Li2HgS2 [I41cd], (110) surface, from the bulk band edges; ML-HSE06; ionization potential (IP): 6.3 eV
Cs2CrO2Se2 [P21/c, no. 14]; ML-r2SCAN+rVV10; bulk modulus: 16 GPa
Ru3Bi in contact with a-Al2O3, interfacial oxygen 7 nm⁻²; ML-r2SCAN (remark: a learned potential made the glass; this method failed a lab check); effective work function of the metal on the dielectric: 5.2 eV
interface between a-Ge0.5Nb0.5O1.37N0.59 and GaN; ML-r2SCAN with hybrid band edges (remark: a learned potential made the glass; this method failed a lab check); conduction band offset (Ge0.5Nb0.5O1.37N0.59 relative to GaN): 0.6 eV